Predictions of a model fitted to DFT for materials that may not exist (not calculations)

When the (001) surface of BaCaH4 (space group Cmcm) (from the bulk band edges) is calculated with ML-HSE06, the ionization energy is 4.43 eV.

We ran ML-HSE06 on a La8Cu7O19(001) slab (space group P-1, no. 2) (from the bulk band edges) and found that its ionization energy is 5.61 eV.

When a SrCrAs2O7(001) slab (space group P21/c, no. 14) (from the bulk band edges) is calculated with ML-r²SCAN+U, the ionization energy is 4.95 eV.

We ran ML-r2SCAN on a LiSr2ReN4(10-1) slab (space group P21/m, no. 11) (from the bulk band edges) and found that its ionization energy is 3.00 eV.